Surrogate-model predictions for real and hypothetical materials (not first-principles results)

ML-r²SCAN+rVV10 run on Ni₅P₂ (Ibam) finished: shear modulus = 66 GPa
ML-r²SCAN+rVV10 run on CeTeS (Pnma) finished: shear modulus = 36.1 GPa